Estimated by a model fitted to DFT

Sr3SiO(100) [Pnma] covered by TaAs(001) [I41md] by ML-predicted r2SCAN+rVV10 (remark: this method failed a lab check: work of separation) → work of separation W_sep 1.52 J m⁻²
BiI3(0001) [R-3] covered by WB(001) [I41/amd] by ML-predicted r2SCAN+rVV10 (remark: this method failed a lab check: work of separation) → work of separation W_sep 0.37 J m⁻²
P-3m1 Ti2O(01-11) on Pm-3m ZrIr3(100) by ML-predicted r2SCAN+rVV10 → work of separation W_sep 5.28 J m⁻²
P6/mmm YB2(10-10) on Pm-3m SrTl(111) by ML-predicted r2SCAN+rVV10 → work of separation W_sep 2.38 J m⁻²